Surrogate-model predictions

1. Fm-3m Ar(100) on I4/mmm Sr4As2O(001): ML-r²SCAN+rVV10 work of separation 0.11 J/m²
2. P63/mmc InGaO3(0001) on R-3m TlErS2(0001): ML-r²SCAN+rVV10 work of separation 0.26 J/m²
3. Cmcm YGe3(001) on R-3m RbDyS2(0001): ML-r²SCAN+rVV10 (remark: this method failed a lab check: work of separation) work of separation 0.28 J/m²
4. hexagonal AlB2(0001)/tetragonal HfO2(101) interface: ML-r²SCAN+rVV10 (remark: this method failed a lab check: work of separation) work of separation 1.37 J/m²
5. Fm-3m ZrC(100) on Ccce AuSn4(110): ML-r²SCAN+rVV10 work of separation 1.8 J/m²
6. Im-3m W(110) on C2/m PaOBr3(10-1): ML-r²SCAN+rVV10 (remark: this method failed a lab check: work of separation) work of separation 0.77 J/m²
7. cubic BaF2(111)/trigonal Nd2O3(0001) interface: ML-r²SCAN+rVV10 work of separation 0.69 J/m²
8. orthorhombic Ni2Ge(101)/trigonal Hf2N2S(01-11) interface: ML-r²SCAN+rVV10 (remark: this method failed a lab check: work of separation) work of separation 1.58 J/m²
9. orthorhombic PtSi(101)/orthorhombic P(010) interface: ML-r²SCAN+rVV10 (remark: this method failed a lab check: work of separation) work of separation 1 J/m²
10. F-43m AgI(100) on I-42d CuInTe2(001): ML-r²SCAN+rVV10 work of separation 1.23 J/m²
11. hexagonal Nb5N6(10-12)/rhombohedral AlF3(01-12) interface: ML-r²SCAN+rVV10 (remark: this method failed a lab check: work of separation) work of separation 1.08 J/m²
12. cubic LaPd3(111)/hexagonal BN(0001) interface: ML-r²SCAN+rVV10 (remark: this method failed a lab check: work of separation) work of separation 0.58 J/m²
13. trigonal SiTe2(0001)/trigonal La2O3(0001) interface: ML-r²SCAN+rVV10 (remark: this method failed a lab check: work of separation) work of separation 0.52 J/m²
14. hexagonal SrPd5(10-10)/orthorhombic PdSi(101) interface: ML-r²SCAN+rVV10 work of separation 3.55 J/m²
15. interface between Ca(001) and BaO-terminated BaTiO3(001): ML-r²SCAN+rVV10 (remark: this method failed a lab check: a work of adhesion's change between two substrates) work of separation 0.56 J/m²
16. cubic TmTl(110)/rhombohedral LaCuO3(11-20) interface: ML-r²SCAN+rVV10 work of separation 4.44 J/m²
17. orthorhombic Nb3B4(101)/cubic PdGa(110) interface: ML-r²SCAN+rVV10 work of separation 3.37 J/m²
18. hexagonal Ti2AlC(0001)/cubic ThO2(111) interface: ML-r²SCAN+rVV10 (remark: this method failed a lab check: work of separation) work of separation 1.96 J/m²
19. cubic Mo(110)/cubic Au(111) interface: ML-r²SCAN+rVV10 work of separation 3.76 J/m²
20. orthorhombic GeSe(001)/monoclinic SrNb2O6(010) interface: ML-r²SCAN+rVV10 work of separation 0.43 J/m²
21. interface between Ga(010) and corundum-structured In2O3(11−20): ML-r²SCAN+rVV10 (remark: this method failed a lab check: a work of adhesion's change between two substrates) work of separation 1.65 J/m²
22. R-3m CsICl2(01-12) on P42/mnm NiF2(101): ML-r²SCAN+rVV10 work of separation 0.31 J/m²
23. cubic Al(111)/tetragonal FePd(001) interface: ML-r²SCAN+rVV10 work of separation 3.73 J/m²
24. cubic CsPbCl3(110)/tetragonal SnO2(100) interface: ML-r²SCAN+rVV10 work of separation 0.65 J/m²